Neural-network predictions for materials that may not exist (not calculations)

1. RbZn4(BO3)3 in P1: ML-r²SCAN electron effective mass m* 0.48 m0
2. Ca5TeSeS3 in I4/mmm, tetragonal, carriers: electrons: ML-HSE06 with spin-orbit coupling where it matters, over all directions electron effective mass m* 0.41 m0